Estimates, from a fitted model

Columns: ML-estimated ionization potential [eV]; ML-estimated band gap [eV]; ML-estimated Debye θ [kelvin]; ML-estimated formation enthalpy [eV per atom]
EuAsS, 4.06, 1.02, 250, -1.61
thallium tin iodide TlSn4I9, 5.71, 2.18, 110, -0.50
H12Ag2N6S3Br2O3, 6.68, 3.28, 220, -0.25
CH6NTiBr3, 6.21, 1.87, 200, -0.65
Zr0.25Sn0.78Te, 4.76, 0.28, 190, -0.53
cesium magnesium antimonide CsMgSb [P63/mmc, no. 194], 2.74, 0.97, 180, -0.67
BaMg1.5Zn0.5P2, 4.10, 1.64, 350, -1.02
SiH6CBr3N, 6.70, 4.30, 180, -0.55
BaCa4Nb3O8, 3.05, 1.06, 490, -2.85
lutetium bromide [R-3, no. 148], 7.75, 5.24, 140, -2.12
KFeSF, 4.37, 1.91, 310, -1.79
H5N2CGeBr3, 6.48, 2.98, 180, -0.42
TaCl3CN2O5, 8.84, 3.51, 190, -0.91
potassium sodium zinc arsenide K0.9Na0.1ZnAs, 3.48, 1.13, 260, -0.55
I2O7, 9.40, 3.11, 270, -0.14
Cs2Ag2GeSe4, 4.37, 2.25, 140, -0.75
Ge3H12GaN, 7.27, 5.13, 250, 0.01
BaCuSeBr, 5.04, 2.72, 200, -1.58
zinc tin nitride Zn1.02Sn0.98N2, 5.93, 1.32, 450, -0.16
Cu2AsH12Ge4Br5, 6.11, 2.96, 180, -0.24
Sr0.9Ge1.1N2, 4.40, 3.39, 440, -0.76
ZrSe0.6S1.4, 6.64, 1.51, 250, -1.70
RbTeCl3, 6.32, 2.30, 150, -1.29
CH6NSnCl2.4F0.6, 6.98, 3.76, 210, -0.61